Within ML-r2SCAN+rVV10, amorphous aluminum zirconium oxynitride (Zr/(Al+Zr) = 0.17, N/(N+O) = 0.16) (remark: a learned potential made the glass) is found to have a formation energy per atom of -2.96 eV/atom.

amorphous Ta0.78Zr0.22O2.39 was studied in ML-r2SCAN+rVV10 (remark: a learned potential made the glass), where its formation energy per atom equals -3.15 eV/atom.

amorphous Si-H (36 at.% H, balance Si, ρ = 1.881 g/cm³) was studied in ML-r2SCAN+rVV10 (remark: a learned potential made the glass), where its formation energy per atom equals 0.20 eV/atom.

amorphous Sn0.43W0.33Zn0.13Si0.11O2.2 was studied in ML-r2SCAN+rVV10 (remark: a learned potential made the glass), where its formation energy per atom equals -2.03 eV/atom.

Within ML-r2SCAN+rVV10, amorphous Ti36La28Al21Y15 oxide (remark: a learned potential made the glass) is found to have a formation energy per atom of -3.55 eV/atom.

amorphous Ga0.41Ge0.09Se0.5 was studied in ML-r2SCAN+rVV10 (remark: a learned potential made the glass), where its formation energy per atom equals -0.49 eV/atom.

Within ML-r2SCAN+rVV10, amorphous In0.31Te0.61S0.08 (remark: a learned potential made the glass) is found to have a formation energy per atom of -0.25 eV/atom.

Within ML-DFT (r2SCAN), amorphous Ti0.67Al0.19P0.14 (remark: a learned potential made the glass) is found to have a formation energy per atom of -0.45 eV/atom.

Within ML-r2SCAN+rVV10, amorphous Ti0.84Bi0.16O1.92 (remark: a learned potential made the glass) is found to have a formation energy per atom of -3.04 eV/atom.

amorphous Y0.45In0.31Zn0.16Ga0.08O1.42 was studied in ML-r2SCAN+rVV10 (remark: a learned potential made the glass), where its formation energy per atom equals -2.71 eV/atom.

amorphous Sb0.29Se0.37S0.34 was studied in ML-r2SCAN+rVV10 (remark: a learned potential made the glass), where its formation energy per atom equals -0.09 eV/atom.

Within ML-r2SCAN+rVV10, amorphous Ti42La35Cr23 oxide (remark: a learned potential made the glass) is found to have a formation energy per atom of -3.24 eV/atom.

amorphous In0.41Zn0.3Ga0.2Zr0.09O1.395 was studied in ML-r2SCAN+rVV10 (remark: a learned potential made the glass), where its formation energy per atom equals -1.96 eV/atom.

amorphous Co0.48Fe0.23Ta0.19Nb0.1 was studied in ML-DFT (r2SCAN) (remark: a learned potential made the glass), where its formation energy per atom equals 0.07 eV/atom.

amorphous In0.05Ge0.04As0.17Se0.74 was studied in ML-r2SCAN+rVV10 (remark: a learned potential made the glass), where its formation energy per atom equals -0.07 eV/atom.

amorphous Si62In38 oxide was studied in ML-r2SCAN+rVV10 (remark: a learned potential made the glass), where its formation energy per atom equals -2.52 eV/atom.

Within ML-r2SCAN+rVV10, amorphous Si75Ge25 oxynitride with 16% N (remark: a learned potential made the glass) is found to have a formation energy per atom of -2.32 eV/atom.

Within ML-r2SCAN+rVV10, amorphous Ge0.24S0.76 (remark: a learned potential made the glass) is found to have a formation energy per atom of -0.18 eV/atom.

amorphous Ge0.44Te0.22S0.34 was studied in ML-r2SCAN+rVV10 (remark: a learned potential made the glass), where its formation energy per atom equals -0.09 eV/atom.

amorphous Ge0.89Si0.07Zn0.04O1.96 was studied in ML-r2SCAN+rVV10 (remark: a learned potential made the glass), where its formation energy per atom equals -1.79 eV/atom.

Within ML-r2SCAN+rVV10, amorphous Al52Zr41Ti7 oxide (remark: a learned potential made the glass) is found to have a formation energy per atom of -3.42 eV/atom.

Within ML-r2SCAN+rVV10, amorphous B86H14 at 1.748 g/cm³ (remark: a learned potential made the glass) is found to have a formation energy per atom of 0.20 eV/atom.

amorphous La0.44Si0.27Ta0.19Hf0.1O1.875 was studied in ML-r2SCAN+rVV10 (remark: a learned potential made the glass), where its formation energy per atom equals -3.45 eV/atom.

amorphous Sn0.28Ge0.04Si0.19Se0.49 was studied in ML-r2SCAN+rVV10 (remark: a learned potential made the glass), where its formation energy per atom equals -0.25 eV/atom.